# Machine-learning estimates (not calculations)

At the ML-r2SCAN with HSE06 band edges level, the interface between strontium monogermanide and InGaP2(001) (remark: this method failed a lab check) shows an electron barrier of 0.61 eV.
At the ML-r2SCAN with HSE06 band edges level, the Mn(Ga) defect in orthorhombic AgGaS2 (Pmc2_1, orthorhombic) (remark: further charges may be stable) shows a transition level above valence band (0/-1) of 0.63 eV.